# Learned estimates of DFT results for known or invented materials (not calculations)

Q: What does an ML model of a dielectric-dependent hybrid with spin–orbit coupling give for the β-Al1.25Ga0.75O3–β-Bi0.25Ga1.75O3 heterointerface (substrate: β-Ga2O3(010)) (remark: this method failed a lab check)?
A: The valence band offset of β-Al1.25Ga0.75O3 with respect to β-Bi0.25Ga1.75O3 is -0.23 eV.

Task: estimate the ML model of a dielectric-dependent hybrid with spin–orbit coupling result for the BaTiO3–NaTaO3 heterointerface (substrate: K0.5Ag0.5TaO3(001)) (remark: this method failed a lab check).
Answer: valence band offset of BaTiO3 with respect to NaTaO3 0.45 eV

Task: estimate the ML model of a dielectric-dependent hybrid with spin–orbit coupling result for the β-Al0.75In0.5Ga0.75O3–β-Ga2O3 heterointerface (substrate: β-Al0.75In0.5Ga0.75O3(001)) (remark: this method failed a lab check).
Answer: valence band offset of β-Al0.75In0.5Ga0.75O3 with respect to β-Ga2O3 0.01 eV

Q: What does an ML model of a dielectric-dependent hybrid with spin–orbit coupling give for the SrZr0.5Ti0.5O3–KTaO3 heterointerface (substrate: SrTiO3(001)) (remark: this method failed a lab check)?
A: The valence band offset of SrZr0.5Ti0.5O3 with respect to KTaO3 is 0.06 eV.

Task: estimate the ML model of a dielectric-dependent hybrid with spin–orbit coupling result for the Na0.5Ag0.5TaO3–Sr0.5Ca0.5Zr0.75Ti0.25O3 heterointerface (substrate: NdScO3(001)) (remark: this method failed a lab check).
Answer: valence band offset of Na0.5Ag0.5TaO3 with respect to Sr0.5Ca0.5Zr0.75Ti0.25O3 0.75 eV

Task: estimate the ML model of a dielectric-dependent hybrid with spin–orbit coupling result for the Na0.5Ag0.5NbO3–KNbO3 heterointerface (substrate: K0.5Ag0.5Nb0.75Sb0.25O3(001)) (remark: this method failed a lab check).
Answer: valence band offset of Na0.5Ag0.5NbO3 with respect to KNbO3 0.50 eV

Task: estimate the ML model of a dielectric-dependent hybrid with spin–orbit coupling result for BaZr0.75Ti0.25O3/SrZr0.5Hf0.5O3 on SrTiO3(001) (remark: this method failed a lab check).
Answer: valence band offset of BaZr0.75Ti0.25O3 with respect to SrZr0.5Hf0.5O3 0.28 eV

Task: estimate the ML model of a dielectric-dependent hybrid with spin–orbit coupling result for the KSbO3–KNbO3 heterointerface (substrate: AgTaO3(001)) (remark: this method failed a lab check).
Answer: valence band offset of KSbO3 with respect to KNbO3 -0.33 eV

Q: What does an ML model of a dielectric-dependent hybrid with spin–orbit coupling give for the NaTaO3–LaScO3 heterointerface (substrate: SrTiO3(001)) (remark: this method failed a lab check)?
A: The valence band offset of NaTaO3 with respect to LaScO3 is -0.36 eV.

Q: What does an ML model of a dielectric-dependent hybrid with spin–orbit coupling give for SrHf0.75Ti0.25O3/CaZrO3 on SrTiO3(001) (remark: this method failed a lab check)?
A: The valence band offset of SrHf0.75Ti0.25O3 with respect to CaZrO3 is 0.14 eV.

Task: estimate the ML model of a dielectric-dependent hybrid with spin–orbit coupling result for the β-Al1.25Ga0.75O3–β-Al0.75Ga1.25O3 heterointerface (substrate: β-Ga2O3(−201)) (remark: this method failed a lab check).
Answer: valence band offset of β-Al1.25Ga0.75O3 with respect to β-Al0.75Ga1.25O3 -0.16 eV

Q: What does an ML model of a dielectric-dependent hybrid with spin–orbit coupling give for the BaTi0.5Ge0.5O3–Ba0.5Pb0.5SnO3 heterointerface (substrate: KTaO3(001)) (remark: this method failed a lab check)?
A: The valence band offset of BaTi0.5Ge0.5O3 with respect to Ba0.5Pb0.5SnO3 is 0.00 eV.